Task: estimate the ML-RPBE result for a (110)-oriented surface of tetragonal scandium cobalt zinc carbide (Sc2CoZnC) (space group P4/mmm).
Answer: DFT (RPBE) adsorption energy for N* -1.60 eV

Q: What does ML-DFT (r2SCAN) give for a (20-1)-oriented surface of monoclinic Y8PdAu2 intermetallic (space group C2/m)?
A: The r2SCAN-calculated adsorption energy E_ads for H2O is -1.10 eV.

Q: What does ML-RPBE give for the (010) surface of YNiAg2 (space group Cmcm)?
A: The DFT (RPBE) adsorption energy for N* is -0.17 eV.

Q: What does an ML model of the study of adsorption in HSE06 (starting from r²SCAN's structures) give for a (10-10)-oriented surface of hexagonal SbS (space group P63/mmc)?
A: The energy of oxygen adsorption with the Heyd–Scuseria–Ernzerhof (HSE06) functional is 1.34 eV.

Q: What does ML-DFT (r2SCAN) give for a (111)-oriented surface of tetragonal MgRh2In intermetallic (space group P4/mmm)?
A: The r2SCAN-calculated adsorption energy E_ads for OH is -0.52 eV.

Q: What does ML-RPBE give for the (210) surface of Nb3Al2C (space group P4132)?
A: The DFT (RPBE) adsorption energy for H* is -0.92 eV.

Task: estimate the ML model of the study of adsorption in HSE06 (starting from r²SCAN's structures) result for a (101)-oriented surface of tetragonal ErIr2Pt intermetallic (space group P4/mmm).
Answer: energy of hydrogen adsorption with the Heyd–Scuseria–Ernzerhof (HSE06) functional -1.01 eV

Task: estimate the ML-DFT (r2SCAN) result for a (102)-oriented surface of tetragonal MgIn2SiAs4 (space group I-42m).
Answer: ΔE_F* (r2SCAN) -1.15 eV

Task: estimate the ML-DFT (r2SCAN) result for the (131) surface of Co2Ir (space group Cmcm).
Answer: r2SCAN-calculated adsorption energy E_ads for CO -2.21 eV

Task: estimate the ML model of the study of adsorption in HSE06 (starting from r²SCAN's structures) result for a (11-22)-oriented surface of trigonal NaLi2YBi2 intermetallic (space group P-3m1).
Answer: adsorption energy E_ads of CO calculated with the HSE06 hybrid functional -0.54 eV

Q: What does ML-DFT (r2SCAN) give for a (10-10)-oriented surface of trigonal magnesium hafnium tungsten carbide (MgHf3W2C6) (space group P3m1)?
A: The ΔE_Cl* (r2SCAN) is -2.44 eV.

Task: estimate the ML-RPBE result for a (210)-oriented surface of perovskite-type HoRh3B.
Answer: E_ads of CO (RPBE) -2.16 eV

Q: What does ML-RPBE give for a (010)-oriented surface of monoclinic Pd3AuPb2Bi2 intermetallic (space group Cm)?
A: The DFT (RPBE) adsorption energy for N* is 2.07 eV.

Q: What does ML-RPBE give for a (31-2)-oriented surface of monoclinic AgScSeS (space group Cm)?
A: The DFT (RPBE) adsorption energy for H* is 1.05 eV.

Q: What does an ML model of the study of adsorption in HSE06 (starting from r²SCAN's structures) give for a (11-23)-oriented surface of rhombohedral zirconium nitride (Zr3N) (space group R-3c)?
A: The energy of chlorine adsorption with the Heyd–Scuseria–Ernzerhof (HSE06) functional is -3.28 eV.

Q: What does ML-RPBE give for a (110)-oriented surface of cubic SePd2Zn (space group Fm-3m)?
A: The DFT (RPBE) adsorption energy for H* is -0.05 eV.